- Mn2YPN (space group #63): ML-r2SCAN energy of the lowest plasmon mode 18.0 eV
- Hf4AgZn3 (space group Pmm2): ML-r2SCAN energy of the lowest plasmon mode 14.7 eV
- AlRhNb4 (space group #97): ML-r2SCAN energy of the lowest plasmon mode 19.4 eV
- Ag3Al3TiMg (space group #25): ML-r2SCAN energy of the lowest plasmon mode 12.9 eV
- FeTeAu2 (space group #99): ML-r2SCAN energy of the lowest plasmon mode 14.5 eV
- AgIn3La2O6 (space group #123): ML-r2SCAN energy of the lowest plasmon mode 2.9 eV
- Ga6HfPm2 (space group #191): ML-r2SCAN energy of the lowest plasmon mode 14.3 eV
- SnGaInZn2Ti7 (space group #157): ML-r2SCAN energy of the lowest plasmon mode 15.2 eV